{"compound": "WSe₂ monolayer/NbSe₂", "method": "ML-r2SCAN+rVV10 with HSE06 band edges", "remark": "this method failed a lab check", "Φ_Bn [eV]": 1.85}
{"compound": "PtS₂ monolayer/Mg(0001)", "method": "ML-r2SCAN+rVV10 with HSE06 band edges", "remark": "this method failed a lab check", "Φ_Bn [eV]": 1.24}
{"compound": "monolayer HfS2 on NiAl(110)", "method": "ML-r2SCAN+rVV10 with HSE06 band edges", "remark": "this method failed a lab check", "Φ_Bn [eV]": 0.31}
{"compound": "HfSe₂ monolayer/HfSiS", "method": "ML-r2SCAN+rVV10 with HSE06 band edges", "remark": "this method failed a lab check", "Φ_Bn [eV]": 0.25}